ML estimates

a Si0.9Dy0.1O1.95/ML MoSe2 stack was studied in ML-r2SCAN with hybrid band edges (remark: a learned potential made the glass; this method failed a lab check; 4f levels left out), where its conduction band offset (Si0.9Dy0.1O1.95 relative to MoSe2) equals 2.44 eV.
a Zr0.9Ti0.1O2/4H-SiC stack was studied in ML-r2SCAN with hybrid band edges (remark: a learned potential made the glass; this method failed a lab check), where its conduction band offset (Zr0.9Ti0.1O2 relative to 4H-SiC) equals 0.15 eV.
Within ML-r2SCAN with hybrid band edges, amorphous Zr0.8Si0.2O1.2 on GaN (remark: a learned potential made the glass; this method failed a lab check) is found to have a conduction band offset (Zr0.8Si0.2O1.2 relative to GaN) of 1.41 eV.
a Ga0.7La0.3O1.09N0.27/GaN stack was studied in ML-r2SCAN with hybrid band edges (remark: a learned potential made the glass; this method failed a lab check), where its conduction band offset (Ga0.7La0.3O1.09N0.27 relative to GaN) equals 0.81 eV.
Within ML-r2SCAN with hybrid band edges, a Zr0.9Ba0.1O1.9/GaN stack (remark: a learned potential made the glass; this method failed a lab check) is found to have a conduction band offset (Zr0.9Ba0.1O1.9 relative to GaN) of 1.54 eV.
Within ML-r2SCAN with hybrid band edges, an Al0.9Si0.1N1.03/GaN stack (remark: a learned potential made the glass; this method failed a lab check) is found to have a conduction band offset (Al0.9Si0.1N1.03 relative to GaN) of 1.13 eV.
an Al0.8Sr0.2O1.02N0.25/4H-SiC stack was studied in ML-r2SCAN with hybrid band edges (remark: a learned potential made the glass; this method failed a lab check), where its conduction band offset (Al0.8Sr0.2O1.02N0.25 relative to 4H-SiC) equals 0.64 eV.
a Ti0.9Zr0.1O2/InAs stack was studied in ML-r2SCAN with hybrid band edges (remark: a learned potential made the glass; this method failed a lab check), where its conduction band offset (Ti0.9Zr0.1O2 relative to InAs) equals 1.98 eV.
a Si0.9Ta0.1O1.25N0.53/ML MoS2 stack was studied in ML-r2SCAN with hybrid band edges (remark: a learned potential made the glass; this method failed a lab check), where its conduction band offset (Si0.9Ta0.1O1.25N0.53 relative to MoS2) equals 2.14 eV.
Within ML-r2SCAN with hybrid band edges, an Al0.6Ca0.4O1.3/InP stack (remark: a learned potential made the glass; this method failed a lab check) is found to have a conduction band offset (Al0.6Ca0.4O1.3 relative to InP) of 2.75 eV.
Within ML-r2SCAN with hybrid band edges, an Al0.7Si0.3O0.66N0.66/ML WS2 stack (remark: a learned potential made the glass; this method failed a lab check) is found to have a conduction band offset (Al0.7Si0.3O0.66N0.66 relative to WS2) of 1.59 eV.
Within ML-r2SCAN with hybrid band edges, a Nb0.8Y0.2O2.3/4H-SiC stack (remark: a learned potential made the glass; this method failed a lab check) is found to have a conduction band offset (Nb0.8Y0.2O2.3 relative to 4H-SiC) of -0.22 eV.